At the ML-HSE06 hybrid DFT level, the (001) surface of SmOBr (P4/nmm) (from the bulk band edges) (remark: 4f levels left out) shows an ionization energy of 7.87 eV.

At the ML-HSE06 hybrid DFT level, a vacancy on the oxygen sublattice (VO) in NaPrO$_2$ (R-3m) (remark: further charges may be stable; 4f levels left out) shows a transition level above valence band (+1/0) of 4.13 eV.

According to ML-DD-r²SCANH with spin-orbit coupling, La$_2$MgO$_2$Se$_2$ (P4$_2$/nmc) has an estimated band gap of 4.03 eV.

At the ML-r2SCAN meta-GGA level, Sc$_3$TcAl$_2$ (P-3m1) shows a bulk modulus of 104 GPa.

According to ML-r²SCAN+rVV10, a Sr (10-10) (P6$_3$/mmc)/Ge$_2$Sb$_2$Te$_5$ (0001) (P-3m1) stack (remark: this method failed a lab check) has a work of separation of 1.46 J/m².

According to ML-r2SCAN meta-GGA, YLuZr$_5$Zn$_2$In$_4$ (I4/mmm) has a plasma frequency of 2.66 eV.

At the ML-HSE06 hybrid DFT level, a neutral vacancy on the oxygen sublattice (VO) in GaTiAsO$_6$ (P312) (O-rich) shows a defect formation energy of 3.51 eV.

According to ML-r²SCAN with HSE06 band edges, a vacancy on the germanium sublattice (VGe) in GeCuO$_2$ (C2/m) (remark: further charges may be stable) has a transition level above valence band (0/-1) of 0.37 eV.

According to ML-r2SCAN meta-GGA, La$_2$ZnGa$_7$ (P-4m2) has a phonon-limited resistivity at 300 K of 31.6 μΩ cm.

At the ML model of the study of adsorption in HSE06+D4 (starting from r²SCAN's structures) level, the L10 NbIr(101) surface shows an adsorption energy of H2O by HSE06+D4 of -0.97 eV.

According to ML-r2SCAN meta-GGA, AgBi4Zn2 (I4/mmm) has a bulk modulus of 53 GPa.

According to an ML model of a learned potential, a-Si-Al-La-O-N (cation ratio Si:Al:La = 73:19:8, N/(N+O) = 0.22) has a density of 2.92 g/cm³.

At the ML-HSE06 with spin–orbit coupling level, Zn0.5625Cd0.4375S0.25Te0.75/Zn0.375Mg0.625Se on ZnTe(001) (remark: this method failed a lab check) shows an electron barrier from the first layer into the second of 0.23 eV.

At the ML-r²SCAN+rVV10 level, amorphous Sc30Al28Hf25Ti17 oxide (remark: a learned potential made the glass) shows a density of 5.34 g/cm³.

According to ML-r2SCAN meta-GGA, the germanium dioxide(100) surface (I-42d) has a surface energy of 1.25 J/m2.

At the ML-r2SCAN meta-GGA level, LaIr3Ga2 (Pmma) shows a shear modulus of 79 GPa.